Calculated results with some random noise added

We ran approximate HSE06 on the 1NN complex of the P-on-Se substitution with Ta on the W sublattice in 2H-WSe2 (P63/mmc) and found that its binding energy for all-neutral constituents is 0.24 eV.
We ran approximate HSE06 on the nearest-neighbour configuration of a single C atom replacing O and substitutional C on the O site in β-Ga2O3 (C2/m) and found that its pair binding energy (C_O(-1) + C_O(-1) → C_O–C_O(-2)) is 2.98 eV.
When Sc on Hf's site next to W on Hf's site in Hf0.5Zr0.5O2 in hafnia's polar orthorhombic form, with Hf and Zr in alternate (001) planes is calculated with approximate HSE06, the defect-pair binding energy for Sc_Hf(-1) + W_Hf(+1) → Sc_Hf–W_Hf(0) is 0.19 eV.
We ran approximate HSE06 on Re in place of one Mo atom beside P replacing a S atom in 2H-MoS2 (P63/mmc) (remark: the donor level of Re_Mo is probably too deep) and found that its binding energy (positive if they attract) (P_S(-1) + Re_Mo(+1) → P_S–Re_Mo(0)) is 0.77 eV.
When a complex of a Ca_Al substitution and a La_Al substitution in α-Al2O3 is calculated with approximate HSE06, the binding energy with the Fermi level at the valence band's top is -0.47 eV.
We ran approximate HSE06 on one Li atom in place of a host Al atom immediately neighbouring one Ga atom in place of a host Al atom in wurtzite AlN and found that its binding energy of the complex formed via Ga_Al(0) + Li_Al(0) → Ga_Al–Li_Al(0) is 0.47 eV.
When a Sb atom occupying a Si site paired with Zn at a Si site in diamond cubic Si (Fd-3m) is calculated with approximate HSE06, the equilibrium binding energy at the valence band's top is 0.48 eV.
When Al at a site normally held by Si in the first coordination shell of the C_N substitutional defect in orthorhombic Si2N2O is calculated with approximate HSE06, the charge-conserving binding energy for Al_Si(0) + C_N(0) → Al_Si–C_N(0) is -0.21 eV.
When the nearest-neighbour pair of the B monovacancy and the C_N substitutional defect in cubic BN is calculated with approximate HSE06 (remark: C_N–v_B(-3) may not be converged; C_N–v_B can rearrange into a lower defect; v_B(-3) may not be converged), the binding energy (Fermi level at the conduction band's bottom) is -3.24 eV.
We ran approximate HSE06 on an O interstitial beside a S atom occupying an O site in low quartz (SiO2) (remark: S_O–O_i(+2) has rearranged away from the named sites; the host may rearrange around S_O–O_i(+2)) and found that its stabilization energy of the pair in S_O(+1) + O_i(+1) → S_O–O_i(+2) is 2.99 eV.
When a nearest-neighbor pair of zinc substituting for gallium and a gallium atom occupying an arsenic site in zinc-blende GaAs (F-43m) is calculated with approximate HSE06, the energy released by the reaction Ga_As(0) + Zn_Ga(-1) → Ga_As–Zn_Ga(-1) is 0.49 eV.
We ran approximate HSE06 on a complex of a vacant oxygen site and a V_Si vacancy in zircon, ZrSiO4 (remark: v_O–v_Si(+2) can rearrange into a lower defect; the host may rearrange around v_O–v_Si(+2); v_O–v_Si can rearrange into a lower defect; v_Si(0) can rearrange into a lower defect; the host may rearrange around v_Si(0); v_Si can rearrange into a lower defect) and found that its binding energy evaluated at the valence band's top is 2.94 eV.
We ran approximate HSE06 on C on O's site next to Ga on In's site in bixbyite In2O3 (remark: the host may rearrange around C_O(+4)) and found that its energy released by the reaction C_O(+4) + Ga_In(0) + e⁻ → C_O–Ga_In(+3) is 1.87 eV.
When the Ti_Hf-Zr_Hf complex in monoclinic HfO2 (P21/c) is calculated with approximate HSE06, the charge-conserving binding energy for Ti_Hf(-1) + Zr_Hf(0) → Ti_Hf–Zr_Hf(-1) is -0.62 eV.
When a nearest-neighbor pair of a missing calcium atom and substitutional lanthanum on the calcium sublattice in CaF2 (Fm-3m) is calculated with approximate HSE06 (remark: the host may rearrange around La_Ca–v_Ca(+2); a lower state of La_Ca–v_Ca(+2) may be missing; the host may rearrange around v_Ca(+1); a lower state of v_Ca(+1) may be missing), the binding energy with the Fermi level at the host's own trapped hole's level is -0.44 eV.
When Be on Si's site next to interstitial O in 4H-SiC (P63mc) is calculated with approximate HSE06 (remark: Be_Si–O_i can rearrange into a lower defect), the charge-neutral pair binding energy is 2.6 eV.